Estimated by a model fitted to DFT

## Sb (0001) on top of Ta3N5 (110) (pseudobrookite structure)
ML-estimated r2SCAN+rVV10 results
remark: this method failed its lab check
ideal work of separation (W_sep): 0.48 J m⁻²